Neural-network predictions.

## Ta₃₂MgBa₇O₈₈ (P312)
ML-r²SCAN results
ΔHf: -3.19 eV atom⁻¹

## SiGe/amorphous Sc₀.₈Zr₀.₂O₁.₆ interface
ML-r²SCAN with hybrid band edges results
remark: a learned potential made the glass; this method failed a lab check
Ec(insulator) - Ec(semiconductor): 1.93 eV

## InP/In0.875Ga0.125As0.5625P0.4375 on GaAs(001)
ML-HSE06 + SOC results
remark: this method failed a lab check
Ec(second layer) - Ec(first layer): -0.22 eV

## CaZn2AlSi (I4mm)
ML-r²SCAN results
plasma energy ħω_p: 4.84 eV

## amorphous Sb11Sn27Te42Se20
ML-r²SCAN+rVV10 results
remark: a learned potential made the glass
modulus of elasticity: 22.9 GPa

## Ca₂SiO₄(100)/B₂O₃(01-11) heterostructure
ML-r²SCAN+rVV10 with HSE06 band edges results
Ev(film) - Ev(substrate): 1.93 eV

## K(110) on TiO2(101) (rutile structure)
ML-r²SCAN+rVV10 with HSE06 band edges results
electron barrier height: 0.22 eV

## Td-WTe₂/1L-GeS
ML-r²SCAN+rVV10 with HSE06 band edges results
remark: this method failed a lab check
electron barrier height: 1.58 eV